1. Sr2Nb5O9(001) grown on copper scandium oxide (11-22): ML-r2SCAN+rVV10 (remark: this method failed a lab check) work of separation (WoS) 1.70 J m-2
2. β-Al0.5In0.25Ga1.25O3/β-In0.25Al0.75GaO3 heterojunction, strained to β-Al0.75In0.25GaO3 (001): an ML model of a dielectric-dependent hybrid + spin-orbit coupling (remark: this method failed a lab check) ΔE_c (β-Al0.75In0.25GaO3 relative to β-Al0.5In0.25Ga1.25O3) 0.24 eV